These calculated values have been blurred a little, so none is exact.

The approximate DFT-HSE06 data give the energy barrier for migration within the (0 0 1) plane for Pt(i) migration in wurtzite ZnO (P63mc, hexagonal, neutral) as about 1.9 eV.
We report the approximate DFT-r2SCAN 3D migration barrier for N(i) migration in fcc Ag (Fm-3m, cubic) as about 1.0 eV.
The approximate DFT-r2SCAN data give the ΔE_m ([0 0 1] direction) for P(i) migration in ordered ferroelectric ZrHfO4 (Pc, monoclinic, -1 charge state) as 0.98 eV.
For a system consisting of vacancy-assisted diffusion of substitutional magnesium on indium sites in zinc-blende InP (F-43m, cubic, -4 charge state) (remark: The guest and the vacancy have formal charges of one sign, so they may repel, and be kept together only by the definition; In r2SCAN a form with the empty site further from the guest, or the host further rearranged, lies up to 0.2 eV below the lowest compact form), the approximate DFT-r2SCAN 3D migration barrier is 2.43 eV.
The approximate DFT-r2SCAN number for the 3D migration barrier of In migration by the interstitial mechanism in Ge (Fd-3m, diamond-cubic, charge +1) is about 1.08 eV.
For a system consisting of La migration by the vacancy mechanism in AlN (P63mc, wurtzite, on Al's site, paired with a vacancy of Al, charge -3), the approximate DFT-r2SCAN energy barrier for migration within the (0 0 1) plane is about 3.36 eV.
In the approximate DFT-HSE06 description of Ti migration by the interstitial mechanism in WS2 (P63/mmc, bulk 2H, charge +2, unpaired electrons: 2) (remark: r2SCAN's barrier changed by -0.15 eV from the smaller supercell to the larger, so it may not be converged in the cell's size), the energy barrier for migration within the (0 0 1) plane is about 1.53 eV.
With approximate DFT-HSE06, the 3D migration barrier for He(i) migration in 3C-SiC (F-43m, cubic, neutral) is about 2.08 eV.
Result for Si(i) migration in bulk 2H-MoS2 (P63/mmc, hexagonal, neutral), approximate DFT-HSE06 level, energy barrier for migration within the (0 0 1) plane: about 1.0 eV.
For S(i) migration in wurtzite AlN (P63mc, hexagonal, neutral), the approximate DFT-HSE06 3D migration barrier is about 1.26 eV.
